Machine-learning estimates, not calculations

Crystal & Space group & Case & Functional & Remark & Result \\
\hline
wurtzite AlN & P63mc & interstitial Fe next to interstitial vanadium (V, which isn't a vacancy) & surrogate HSE06 & shallow levels aren't counted & triple donor level (3+/2+) above E$_v$ 2.04 eV \\
HfZrO4 & Pc & C on O's site next to Cd on Zr's site, an ordered alloy & ML-estimated HSE06 & shallow levels aren't counted & transition level (0/2−) above E$_v$ 3.61 eV \\
diamond cubic Si & Fd-3m & Ba on Si's site next to Sn on Si's site & surrogate HSE06 & shallow levels aren't counted & donor level (+/0) above E$_v$ 0.43 eV \\
zincite (zinc oxide) & - & substitutional fluorine on the oxygen site next to the copper interstitial & ML-HSE06 & shallow levels aren't counted & transition level (2+/0) above E$_v$ 2.46 eV \\
wurtzite gallium nitride & - & substitutional lithium on the gallium site next to substitutional tin on the gallium site & estimated HSE06 & shallow levels aren't counted & donor level (+/0) above E$_v$ 0.22 eV \\
4H-silicon carbide & P6$_3$mc & missing carbon atom next to the potassium interstitial & ML-predicted HSE06 & shallow levels aren't counted & triple donor level (3+/2+) above E$_v$ 0.84 eV \\
beta-gallium oxide & C2/m & lithium interstitial next to a native oxygen interstitial & estimated HSE06 & shallow levels aren't counted & double donor level (2+/+) above E$_v$ 0.97 eV \\
h-boron nitride & - & substitutional phosphorus on the boron site next to substitutional tin on the boron site & estimated HSE06 & shallow levels aren't counted & transition level (+/−) above E$_v$ 3.78 eV \\
2H-MoS2 & P63/mmc & Li on Mo's site next to interstitial Co & ML-HSE06 & shallow levels aren't counted & double acceptor level (−/2−) above E$_v$ 0.64 eV \\
cubic Y2O3 & Ia-3 & In on Y's site next to a vacancy of O & ML-HSE06 & shallow levels aren't counted & double acceptor level (−/2−) above E$_v$ 5.3 eV \\
zincblende gallium arsenide & F-43m & substitutional silicon on the gallium site next to substitutional tellurium on the arsenic site & ML-predicted HSE06 & shallow levels aren't counted & transition level (2+/0) above E$_v$ 1.22 eV \\
rutile germanium dioxide & - & substitutional iron on the germanium site next to substitutional strontium on the germanium site & surrogate HSE06 & shallow levels aren't counted & double acceptor level (−/2−) above E$_v$ 1.77 eV \\